Surrogate-model predictions

According to ML-estimated r2SCAN+rVV10, Pt2Ge (11-21) on an α-W (110) substrate has a separation work of 4.43 J m⁻².
According to ML-estimated r2SCAN+rVV10, LaRh (010) on a ZrSe2 (0001) substrate (remark: this method failed a lab check: work of separation) has a separation work of 1.15 J m⁻².
According to ML-estimated r2SCAN+rVV10, Fd-3m Fe3O4(100) on P-3m1 CaMg2N2(0001) (remark: this method failed a lab check: work of separation) has a separation work of 1.88 J m⁻².
At the ML-estimated r2SCAN+rVV10 level, P4/mmm TiAlN2(001) [rock salt (100)] on R-3m Bi(0001) shows a separation work of 0.99 J m⁻².
At the ML-estimated r2SCAN+rVV10 level, FePd (101) on a NbSi2 (0001) substrate shows a separation work of 3.81 J m⁻².
At the ML-estimated r2SCAN+rVV10 level, Ru (0001) on a Ba2MgWO6 (111) substrate (remark: this method failed a lab check: work of separation) shows a separation work of 0.94 J m⁻².
At the ML-estimated r2SCAN+rVV10 level, PrH2 (111) on a MgCl2 (0001) substrate (remark: this method failed a lab check: work of separation) shows a separation work of 0.19 J m⁻².
At the ML-estimated r2SCAN+rVV10 level, Ru5Si3 (100) on a FeCo (110) substrate shows a separation work of 4.26 J m⁻².
At the ML-estimated r2SCAN+rVV10 level, La(111) on SiC(10−10) (4H structure) (remark: this method failed its lab check) shows an ideal work of separation (W_sep) of 3.33 J m⁻².
At the ML-estimated r2SCAN+rVV10 level, NaMgAs (001) on an OsSb2 (110) substrate shows a separation work of 0.65 J m⁻².
According to ML-estimated r2SCAN+rVV10, I4/m Nb5Se4(100) on P3221 SiO2(10-10) (remark: this method failed a lab check: work of separation) has a separation work of 1.1 J m⁻².
According to ML-estimated r2SCAN+rVV10, I4/mcm Co2B(101) on Im-3m Cr(100) has a separation work of 3.95 J m⁻².
At the ML-estimated r2SCAN+rVV10 level, Pm-3m VRh3(100) on Fm-3m LaBi(100) shows a separation work of 2.43 J m⁻².
At the ML-estimated r2SCAN+rVV10 level, Ni (100) on a TaRu (101) substrate shows a separation work of 4.94 J m⁻².
At the ML-estimated r2SCAN+rVV10 level, F-43m AlP(110) on I4/mmm Na4OI2(001) shows a separation work of 0.23 J m⁻².
According to ML-estimated r2SCAN+rVV10, NbP (103) on a Pt (100) substrate has a separation work of 4.15 J m⁻².
According to ML-estimated r2SCAN+rVV10, CuAu (101) deposited on Ni2B (112) (remark: this method has passed no lab check, and failed one on pairs that react) has an ideal work of separation (W_sep) of 2.99 J m⁻².
According to ML-estimated r2SCAN+rVV10, I4/mcm Zr2Ni(101) on Fm-3m TbTe(100) has a separation work of 1.8 J m⁻².
According to ML-estimated r2SCAN+rVV10, CuS2 (100) on a Ni3Sn4 (001) substrate has a separation work of 1.25 J m⁻².
According to ML-estimated r2SCAN+rVV10, YGa2 (10-11) on a CrB (111) substrate has a separation work of 2.77 J m⁻².
At the ML-estimated r2SCAN+rVV10 level, ZrTe (11-20) on an YP (100) substrate shows a separation work of 1.13 J m⁻².
At the ML-estimated r2SCAN+rVV10 level, Ama2 Sr2SnS4(010) on Fd-3m Ca2Nb2O7(110) shows a separation work of 0.88 J m⁻².
According to ML-estimated r2SCAN+rVV10, cubic C (100) on a LaOF (001) substrate has a separation work of 1.33 J m⁻².
At the ML-estimated r2SCAN+rVV10 level, Fe4N (100) on an In (001) substrate shows a separation work of 2.55 J m⁻².
At the ML-estimated r2SCAN+rVV10 level, TaB (010) on a Rb2PtCl6 (100) substrate (remark: this method failed a lab check: work of separation) shows a separation work of 0.78 J m⁻².
At the ML-estimated r2SCAN+rVV10 level, Pm-3m HfIr3(110) on P4/mcc NbTe4(100) shows a separation work of 2.34 J m⁻².
At the ML-estimated r2SCAN+rVV10 level, RbO (011) on an InI (001) substrate shows a separation work of 0.26 J m⁻².
According to ML-estimated r2SCAN+rVV10, P213 RuSi(100) on Fm-3m CdO(100) has a separation work of 2.15 J m⁻².
According to ML-estimated r2SCAN+rVV10, P63/mcm Zr5Ge3(10-10) on Pm-3m CsCl(110) (remark: this method failed a lab check: work of separation) has a separation work of 0.85 J m⁻².
According to ML-estimated r2SCAN+rVV10, Fm-3m La(111) on P42/mnm IrO2(100) has a separation work of 5.45 J m⁻².
According to ML-estimated r2SCAN+rVV10, Pm-3m SrHg(110) on Fd-3m YPt2(110) has a separation work of 2.42 J m⁻².
According to ML-estimated r2SCAN+rVV10, Ti (10-11) on a Bi2GeO5 (110) substrate (remark: this method failed a lab check: work of separation) has a separation work of 4.67 J m⁻².